Rough figures, taken from calculations and perturbed at random

When a nearest-neighbor pair of a vacant zirconium site and a tantalum atom occupying a zirconium site in monoclinic ZrO2 is calculated with approximate HSE06 (remark: the host may rearrange around Ta_Zr–v_Zr(+1); the host may rearrange around Ta_Zr–v_Zr(0)), the (+1/0) level measured from the valence band maximum is 1.6 eV.
We ran approximate r2SCAN on Si-site Al with an adjacent Si vacancy in the -2 charge state in SiC in F-43m (3C, unpaired electrons: 3) (remark: The lowest form has the vacancy as far from the guest as the definition allows, so they may repel, and be kept together only by the definition; If the spin changes on the way, to 1 unpaired electrons, the barrier in r2SCAN could be as low as 3.68 eV; If the spin changes on the way, to 1 unpaired electrons, the barrier in HSE06 could be as low as 3.61 eV) and found that its activation energy for migration (in all three dimensions) is 3.71 eV.
We ran approximate HSE06 on Sn at a Ge site paired with interstitial Li in germanium and found that its binding energy for Sn_Ge(0) + Li_i(+1) → Sn_Ge–Li_i(+1) is 0.4 eV.
We ran approximate r2SCAN on interstitial argon diffusion in BAs in F-43m (zinc-blende, charge 0) and found that its migration enthalpy (in all three dimensions) is 1.83 eV.
We ran approximate HSE06 on an extra, interstitial hydrogen atom in cubic Sc2O3 in Ia-3 and found that its +1/-1 level relative to the VBM is 3.22 eV.
We ran approximate HSE06 on one Mg atom in place of a host Hf atom paired with one Ti atom in place of a host Hf atom at nearest-neighbour distance in polar orthorhombic HfO2 (remark: the host may rearrange around Mg_Hf–Ti_Hf(+1); a lower state of Mg_Hf–Ti_Hf(+1) may be missing; the host may rearrange around Mg_Hf–Ti_Hf(0)) and found that its location of ε(+1/0) above the valence band edge is 0.95 eV.
When the F_O-Ge_Ga complex in β-Ga2O3 is calculated with approximate HSE06, the reaction energy gain for F_O(+1) + Ge_Ga(+1) + 2 e⁻ → F_O–Ge_Ga(0) is -0.13 eV.
When diffusing Br interstitials with charge -1 in WSe2 (bulk 2H) is calculated with approximate r2SCAN (remark: r2SCAN's barrier changed by -0.36 eV from the smaller supercell to the larger, so it may not be converged in the cell's size), the long-range migration barrier (within the (0 0 1) plane) is 1.29 eV.